Machine-learning estimates, not calculations

Compound, Method, Remark, Work of separation [J/m^2]
Im-3m Nb(100) on P42/mnm MoO2(100), ML-estimated r2SCAN+rVV10, -, 3
zirconium diselenide (0001) covered by YMg(100), ML-estimated r2SCAN+rVV10, this method failed a lab check: work of separation, 2.1
gold(III) oxide (100) covered by antimony(0001), ML-estimated r2SCAN+rVV10, this method failed a lab check: work of separation, 2.4
indium oxyfluoride (101) covered by zinc monoantimonide (010), ML-estimated r2SCAN+rVV10, -, 1.1
pentamolybdenum trisilicide (110) covered by cubic lanthanum(111), ML-estimated r2SCAN+rVV10, -, 3.1
lithium niobate (11-20) covered by thorium mononitride (111), ML-estimated r2SCAN+rVV10, this method failed a lab check: work of separation, 2.7
titanium disilicide (010) [Cmcm] covered by YPd3(111), ML-estimated r2SCAN+rVV10, -, 3.3
PrCd(110) covered by YGe3(010), ML-estimated r2SCAN+rVV10, -, 2.2
potassium oxide (110) covered by titanium monoselenide (10-10), ML-estimated r2SCAN+rVV10, this method failed a lab check: work of separation, 0.4
barium trisulfide (001) covered by diniobium carbide (100), ML-estimated r2SCAN+rVV10, this method failed a lab check: work of separation, 3.5
ruthenium(0001) covered by ditantalum nitride (10-10), ML-estimated r2SCAN+rVV10, -, 4.5
PrHg(100) covered by YCu5(10-10), ML-estimated r2SCAN+rVV10, -, 2.4
manganese arsenide (10-11) covered by Hf3Al3C5(0001), ML-estimated r2SCAN+rVV10, -, 2.4
hexagonal cobalt(10-10) covered by tungsten disilicide (110), ML-estimated r2SCAN+rVV10, -, 4.5
CuAu(101)–yttrium monosilicide (111) interface, ML-estimated r2SCAN+rVV10, "this method has passed no lab check, and failed one on pairs that react", 2.2
RbYS2(10-14) covered by aluminum(111), ML-estimated r2SCAN+rVV10, this method failed a lab check: work of separation, 0.5
Pca21 ZrO2(100) on Fm-3m SnTe(100), ML-estimated r2SCAN+rVV10, -, 0.4
calcium zirconate (100) covered by mercuric fluoride (110), ML-estimated r2SCAN+rVV10, -, 2.3
P-6m2 MoP(10-10) on P63/mmc PdTe(10-11), ML-estimated r2SCAN+rVV10, -, 1.6
tungsten(110)–tantalum monoboride (111) interface, ML-estimated r2SCAN+rVV10, "this method has passed no lab check, and failed one on pairs that react", 5.3
beryllium oxide (10-10) covered by BaPd(010), ML-estimated r2SCAN+rVV10, this method failed a lab check: work of separation, 0.8
iron platinum (101) covered by iridium oxide (101), ML-estimated r2SCAN+rVV10, -, 3.2
Pm-3m TiTc(111) on P4/nmm WO3(001), ML-estimated r2SCAN+rVV10, this method failed a lab check: work of separation, 3
CaAg(001) covered by SrNbO3(100), ML-estimated r2SCAN+rVV10, -, 1.5
magnesium diboride (10-11) covered by ZrRu(100), ML-estimated r2SCAN+rVV10, -, 4.1
YPo(100) covered by Zr9S2(001), ML-estimated r2SCAN+rVV10, -, 1.8
CuPd(110)–WSi-terminated pentatungsten trisilicide (110) interface, ML-estimated r2SCAN+rVV10, "this method has passed no lab check, and failed one on pairs that react", 4.3
P63/mmc Ti2AlC(0001) on I4/mmm Pt2Si(112), ML-estimated r2SCAN+rVV10, -, 4.6
palladium(001)–niobium monoxide (110) interface, ML-estimated r2SCAN+rVV10, "this method has passed no lab check, and failed one on pairs that react", 3.6
R-3m PdCoO2(01-12) on Imma Zn2SnO4(010) [spinel (110)], ML-estimated r2SCAN+rVV10, this method failed a lab check: work of separation, 1.7
zinc tin arsenide (100) covered by Nb3Au(100), ML-estimated r2SCAN+rVV10, this method failed a lab check: work of separation, 3.1
Pm-3m Sc3InN(100) on Im-3m Ta(110), ML-estimated r2SCAN+rVV10, -, 3.1